Rb3SeTe2 in Immm
functional: ML-DFT-r2SCAN
electronic permittivity by r2SCAN: 4.07

Fe2AlSbN4 in P21/c
functional: ML-DFT-r2SCAN
electronic permittivity by r2SCAN: 9.6

SnGa₂ZnAs₄ in #82
functional: ML-DFT-r2SCAN
electronic permittivity by r2SCAN: 12.7

gadolinium orthovanadate in #141
functional: ML-DFT-r2SCAN
electronic permittivity: 4.06

AsBiS4 in P-1
functional: ML-DFT-HSE06
electronic permittivity: 6.73

SnSrO₂ in #14
functional: ML-DFT-r2SCAN
electronic permittivity: 4.80

Mo₅La₅Cl₂O₂₀F₃ in #12
functional: ML-DFT-HSE06
electronic permittivity: 3.37

Tl₄SiS₄ in #9
functional: ML-DFT-HSE06
electronic permittivity: 6.99

Ni₂V₅KO₁₅ in #187
functional: ML-r2SCAN+U and HSE06
electronic permittivity: 4.02

CuFrTe₃Se in #19
functional: ML-DFT-r2SCAN
electronic permittivity by r2SCAN: 9.7

SnNiCuO4 in Pnma
functional: ML-r2SCAN+U and HSE06
electronic permittivity: 4.50

Bi₅NbTeO₁₂ in #20
functional: ML-HSE06, on the structure from r2SCAN+rVV10
electronic permittivity in HSE06: 5.72

WYBaRbO₆ in #216
functional: ML-DFT-r2SCAN
electronic permittivity by r2SCAN: 4.39

GeLa₂FeO₆ in #148
functional: ML-DFT-HSE06
electronic permittivity: 4.53

TiAg₂Na₂S₄ in #121
functional: ML-DFT-HSE06
electronic permittivity: 4.58

TiCaTeO₆ in #163
functional: ML-DFT-r2SCAN
electronic permittivity: 3.82